Values estimated by a neural network for real and hypothetical materials

Formula  Space group  Theory  Plasma frequency [eV]
Ni7Ge4  P-1, #2  ML-DFT (r2SCAN)  3.24
CrAsP  R3m, #160  ML-DFT (r2SCAN)  2.06